Output of a DFT surrogate:

Task: estimate the ML-r²SCAN+rVV10 result for amorphous Sb25Ge25Se50 (remark: a learned potential made the glass).
Answer: mass density 5.04 g/cc

Q: What does ML-r²SCAN+rVV10 give for amorphous ZrO2-SiO2-TiO2 (27 mol% SiO2 and 3 mol% TiO2, balance ZrO2) (remark: a learned potential made the glass)?
A: The formation energy E_f is -3.44 eV atom⁻¹.

Q: What does ML-HSE give for Ba4SbBr3 [P2/c]?
A: The estimated E_g is 0.00 eV.

Task: estimate the ML-r²SCAN result for ScNi in contact with SiGe (001).
Answer: interface energy -0.54 J/m^2

Q: What does ML-r²SCAN give for Ba3SnTe3IF19 [P21/c] (remark: without LO-TO splitting)?
A: The highest Γ-point phonon frequency is 602 cm⁻¹.

Task: estimate the ML-r²SCAN result for La3Ti10BeSn3Os3 [Cmcm].
Answer: intraband plasma frequency 1.84 eV

Task: estimate the ML-r²SCAN result for Li2AuF6 [No. 136].
Answer: E_form -2.02 eV atom⁻¹

Q: What does ML-r²SCAN give for a-SiO2/(Pa,Y)O_x/a-HfO2 (Pa:Y = 75:25 in the interlayer) (remark: a learned potential made the glass; this method failed a lab check; the HfO2 is largely crystalline)?
A: The V_t shift is -0.178 V.